Output of a DFT surrogate for known or invented materials (not calculations).

ML-r2SCAN+rVV10 gives C2SbP in I-42d a volume of 14.9 Å³ per atom. ML-r²SCAN gives cubic MgMo$_{3}$NbV$_{8}$ in Ia$\bar{3}$, no. 206 a volume of 14.7 Å³ per atom. ML-r²SCAN gives hexagonal FeMnPd$_{2}$ in P$\bar{6}$m2, no. 187 a volume of 14.5 Å³ per atom. ML-r²SCAN gives tetragonal Ge$_{2}$SnY$_{2}$ in P4/mbm, no. 127 a volume of 23.4 Å³ per atom. ML-r2SCAN+rVV10 gives Co2Te2BrCl in Pmm2 a volume of 22.4 Å³ per atom. ML-r2SCAN+rVV10 gives triclinic C$_{16}$H$_{16}$F$_{2}$O$_{3}$S in P$\bar{1}$, no. 2 a volume of 9.31 Å³ per atom. ML-r²SCAN gives orthorhombic Ba$_{6}$BrH$_{10}$I in Cmm2, no. 35 a volume of 22.1 Å³ per atom. ML-HSEsol predicts that triclinic Bi$_{8}$Cl$_{40}$Cs$_{15}$Tl in P1, no. 1 has a volume of 34.7 Å³ per atom.